Machine-learning estimates (not calculations).

RbNbO3 [P-31c]
functional: ML-r2SCAN
static relative permittivity: 15.9

CaVO2 [R-3m]
functional: ML-r2SCAN
remark: without LO-TO splitting
highest optical phonon frequency at Γ: 501 cm^-1

Sr3SiO5(101) (P4/ncc)/SrSiO3(10-1) (C2/c)
functional: ML-r²SCAN+rVV10 with HSE06 band edges
valence band step from SrSiO3 to Sr3SiO5: 1.77 eV

orthorhombic Ag2GeSiSe4 [No. 42]
functional: ML-r²SCAN+rVV10
electron effective mass m*: 0.31 m0